1. non-crystalline As$_{32}$Te$_{8}$S$_{60}$: ML-r2SCAN+rVV10 (remark: a learned potential made the glass) Young's modulus 14.3 GPa
2. CuIn3P2S2 (P-4m2): ML-r2SCAN and r2SCAN+rVV10 static dielectric constant 12.9
3. YPO$_{4}$ (100) covered by NiTiO$_{3}$ (0001): ML-r2SCAN+rVV10 with HSE06 band edges valence offset (film less substrate) 1.51 eV
4. In2TeSe4 (C2/m): ML-r2SCAN electronic permittivity by r2SCAN 9.7
5. W$_{2}$Ga$_{4}$Ge (tungsten gallium germanide) (P4/mbm): ML-PBEsol + SOC resistivity at 300 K 52 μΩ cm
6. orthorhombic antiperovskite Sr$_{3}$SiO: ML-r2SCAN+rVV10 mean lattice thermal conductivity with one isotope of each element at 300 K by the Boltzmann equation in r2SCAN 2.62 W/(m K)
7. In$_{0.25}$Al$_{0.125}$Ga$_{0.625}$As/In$_{0.125}$Al$_{0.625}$Ga$_{0.25}$P heterojunction, coherently strained to (110)-oriented In$_{0.8125}$Ga$_{0.1875}$P: ML-HSE06 + SOC (remark: this method failed a lab check) hole barrier from the first layer into the second 0.53 eV
8. Yb$_{2}$O$_{3}$ (ytterbium oxide) (Ia-3), V$_\text{O}$[0], O-rich chemical potentials: ML-r2SCAN formation energy 5.63 eV
9. intermetallic Cr$_{2}$Rh$_{9}$V (P4/mmm): ML-r2SCAN formation energy -0.21 eV per atom
10. Mg$_{7}$V$_{3}$Ni$_{14}$P$_{11}$ (magnesium vanadium nickel phosphide) (Fm-3m): ML-r2SCAN+rVV10 shear modulus 83 GPa
11. OB4 (Pnnm), neutral O vacancy, O-rich: ML-r2SCAN formation energy 5.47 eV
12. LaY$_{5}$N$_{6}$ (lanthanum yttrium nitride) (C2/m): ML-r2SCAN hole mass 0.57 m_e
13. non-crystalline 63In$_{2}$O$_{3}$·37B$_{2}$O$_{3}$: ML-r2SCAN+rVV10 (remark: a learned potential made the glass) Young's modulus 92 GPa
14. BaCa2Lu2Sn8Te14 (P42mc): ML-HSE06 predicted band gap 0.78 eV
15. SbCuF$_{6}$ (R-3): ML-HSE06 electronic permittivity 3.95
16. Mg14SrZnO16 (P422): ML-r2SCANh electronic permittivity 3.10
17. crystalline Mo3Ta on amorphous HfO2 with 4.5 O/nm² between them: ML-r2SCAN (remark: a learned potential made the glass; this method failed a lab check) effective work function 4.13 eV
18. Al$_{7}$SiPd$_{32}$Au$_{24}$ (I-42m): ML-r2SCAN formation energy -0.35 eV per atom
19. CaMg3 (Pm-3m), (111) surface: an ML model of the study of adsorption in HSE06+D4 (starting from r2SCAN's structures) adsorption energy of H by HSE06+D4 -0.55 eV
20. MnGaIrO$_{6}$ (manganese gallium iridium oxide) (P-31c): ML-r2SCAN+U predicted band gap 0.00 eV
21. BaGdAgS$_{3}$ (barium gadolinium silver sulfide) (Cmcm), I$_\text{S}$: ML-r2SCAN+rVV10 with HSE06 band edges (remark: further charges may be stable) transition level above valence band (+1/0) 2.46 eV
22. CaGd$_{2}$GeBiIO$_{7}$ (P1): ML-r2SCAN mean electron effective mass 1.93 electron masses
23. KAgMnI4 (I-4): ML-r2SCAN+U mean electron effective mass 0.85 electron masses
24. Nb (110)/rhombohedral CuAlO$_{2}$ (01-12) stack: ML-r2SCAN+rVV10 with HSE06 band edges (remark: this method failed a lab check) electron barrier 1.44 eV
25. SrLaPrCo$_{2}$CeO$_{8}$ (Cm): ML-HSE06 formation energy -2.78 eV per atom
26. Tl$_{2}$Mg$_{3}$PdO$_{8}$ (thallium magnesium palladium oxide) (R-3m): ML-r2SCAN predicted band gap 1.32 eV
27. KAgS (potassium silver sulfide) (P-43m): ML-r2SCAN and r2SCAN+rVV10 electronic permittivity 4.37
28. diamond (111)–Zr$_{2}$Si interface: ML-r2SCAN with HSE06 band edges (remark: this method failed a lab check) electron barrier 4.05 eV
29. Ca$_{4}$MgU$_{3}$N$_{6}$ (calcium magnesium uranium nitride) (C2/m): ML-r2SCAN bulk modulus 93 GPa
30. C$_{8}$H$_{10}$O$_{3}$ (P-1), Cl$_\text{O}$: ML-r2SCAN with HSE06 band edges (remark: further charges may be stable) transition level above valence band (+1/0) 2.01 eV
31. CdSe (0001)–ZrW$_{2}$ interface: ML-r2SCAN with HSE06 band edges (remark: this method failed a lab check) electron barrier -0.55 eV
32. non-crystalline As$_{11}$Te$_{54}$Se$_{35}$: ML-HSE06 (remark: a learned potential made the glass) predicted gap without tail states 1.39 eV